Estimated by a model fitted to DFT

cubic ZrRu(100) grown on hexagonal Nd(0001) was studied in ML-predicted r2SCAN+rVV10, where its W_sep equals 3.68 J/m2.